Estimates, from a fitted model

# ML-estimated lattice part of the thermal conductivity [W/(m K)]; ML-estimated formation enthalpy [eV per atom]; ML-estimated average atomic volume [Å³]; ML-estimated bulk modulus B [gigapascals]
Ba2MgAs2 | 1.1, -1.18, 32, 37.1
Mo0.82W0.18S0.4Se1.6 | 23, -0.80, 19.7, 49.2
Ba2HgAs2 | 0.9, -0.97, 32, 41.1
LaB3N4 | 10, -1.38, 10.5, 153
NbCoMg | 10, -0.09, 16.0, 125
In2BiSb | 1.7, -0.09, 32, 44.5
Eu2Ag2SbAs2B | 1.1, -0.61, 22, 51
Cs2Si0.99Sn0.01P2 | 1.1, -0.62, 33, 18.6
YbZn2Fe2 | 5.3, -0.17, 16.6, 84
Si2AgP3 | 5.7, -0.22, 18.9, 92
Nb2PdSe2S4 | 7.5, -0.88, 19.7, 52
Nb0.85Co0.94Ni0.06Sb | 3.7, -0.34, 17.5, 150
RuPd0.4Ge0.6Sb6 | 1.4, -0.19, 25, 87
Pd2Zn2As3 | 2.5, -0.38, 17.8, 97
Mg11Fe6Sb12 | 2.1, -0.32, 23, 49.1
BaBe2Sb2 | 4.7, -0.49, 24, 50.1
Sr3Cd9Sb6As2 | 0.8, -0.47, 28, 45.0
RbCaAs | 1.6, -0.99, 34, 25.7
BaNi2Sb2 | 2.4, -0.61, 23, 56
Eu0.97Sr0.03SnP | 2.8, -0.98, 27, 43.0
Gd0.92Pr0.08P5 | 3.8, -0.65, 20, 58
SmTlS2 | 1.4, -1.65, 27, 45.9
Li3Ga7Te12 | 2.8, -0.61, 30, 28.3
Ca10.47Ni3.53P7 | 4.0, -1.08, 22, 58